Surrogate-model predictions

crystal & theory & remark & W_sep [J m⁻²] \\
\hline
tetragonal TiH2 (101)/cubic LaSb (100) stack & surrogate r2SCAN+rVV10 & - & 1.17 \\
Pnma Cr3C(011) on Fm-3m LuS(100) & surrogate r2SCAN+rVV10 & - & 2.48 \\
Fm-3m Co2FeSi(100) on Fd-3m ZrW2(111) & surrogate r2SCAN+rVV10 & - & 5.58 \\
cubic K2PdCl6 (111)/orthorhombic TaVO5 (010) stack & surrogate r2SCAN+rVV10 & - & 0.19 \\
rhombohedral Ge4As2Te7 (0001)/cubic Cs2TeCl6 (111) stack & surrogate r2SCAN+rVV10 & - & 0.21 \\
rhombohedral Ba3Nb2O8 (0001)/cubic Rb2Te (111) stack & surrogate r2SCAN+rVV10 & - & 0.73 \\
cubic Rb2Se (110)/trigonal ZrSe2 (0001) stack & surrogate r2SCAN+rVV10 & - & 0.31 \\
F-43m AlAs(110) on P42/mnm TiO2(110) & surrogate r2SCAN+rVV10 & - & 0.66 \\
1T-PdTe2 (0001)/hexagonal TaSi2 (10-11) stack & surrogate r2SCAN+rVV10 & - & 1.6 \\
P-3m1 Ag2F(01-11) on Pa-3 RuSe2(100) & surrogate r2SCAN+rVV10 & this method failed a lab check: work of separation & 1.04 \\
rock-salt MgO (100)/orthorhombic PbCl2 (100) stack & surrogate r2SCAN+rVV10 & - & 0.25 \\
tetragonal CuAu (101)/rhombohedral HgIn (01-12) stack & surrogate r2SCAN+rVV10 & - & 1.74 \\
Cr(110) on Sr-ended SrHfO3(010) (orthorhombic perovskite structure) & surrogate r2SCAN+rVV10 & this method failed a lab check: a work of adhesion's change between two substrates & 1.38 \\
D03 Fe3Al (100)/cubic Li2S (111) stack & surrogate r2SCAN+rVV10 & this method failed a lab check: work of separation & 1.06 \\
AgMg (110)/Nb2C (0001) & surrogate r2SCAN+rVV10 & this method has passed no lab check, and failed one on pairs that react & 3.21 \\
xenotime TbPO4 (110)/cubic SrTe (100) stack & surrogate r2SCAN+rVV10 & - & 0.49 \\
hexagonal Zr5Al3C (10-10)/tetragonal Nb5Se4 (110) stack & surrogate r2SCAN+rVV10 & - & 1.91 \\
hexagonal Sr (0001)/orthorhombic Fe3Al2Si4 (010) stack & surrogate r2SCAN+rVV10 & - & 2.05 \\
CuAu (101)/Sc2Si2O7 (110) & surrogate r2SCAN+rVV10 & this method failed a lab check: a work of adhesion's change between two substrates & 0.66 \\
hcp Lu (0001)/C15 HfMo2 (111) stack & surrogate r2SCAN+rVV10 & - & 4 \\
α-MoB (001)/fcc Cu (100) stack & surrogate r2SCAN+rVV10 & - & 3.87 \\
orthorhombic Cr3C2 (001)/L12 HfIr3 (110) stack & surrogate r2SCAN+rVV10 & - & 5.37 \\
cubic HoTl (100)/cubic BaZrO3 (100) stack & surrogate r2SCAN+rVV10 & this method failed a lab check: work of separation & 2.26 \\
orthorhombic CaTi2O4 (001)/rhombohedral B (01-12) stack & surrogate r2SCAN+rVV10 & this method failed a lab check: work of separation & 2.23 \\
Fm-3m YB12(111) on Fd-3m Ge(111) & surrogate r2SCAN+rVV10 & this method failed a lab check: work of separation & 2.3 \\
wurtz-stannite Cu2HgSiSe4 (010)/orthorhombic SnS (100) stack & surrogate r2SCAN+rVV10 & - & 0.31 \\
Ca(001) on Mo2B(101) (CuAl2 structure) & surrogate r2SCAN+rVV10 & this method has passed no lab check, and failed one on pairs that react & 2.19 \\
fcc Rh (100)/orthorhombic Rh2S3 (100) stack & surrogate r2SCAN+rVV10 & this method failed a lab check: work of separation & 2.87 \\
Pbca PdS2(001) on Fm-3m Ba2MgWO6(100) & surrogate r2SCAN+rVV10 & - & 0.66 \\
fcc Rh (110)/monoclinic TaSe3 (10-1) stack & surrogate r2SCAN+rVV10 & - & 1.51 \\
orthorhombic SrHfO3 (010)/tetragonal AgIn5Se8 (001) stack & surrogate r2SCAN+rVV10 & - & 0.71 \\
rock-salt InTe (100)/cubic SrS (100) stack & surrogate r2SCAN+rVV10 & this method failed a lab check: work of separation & 0.66 \\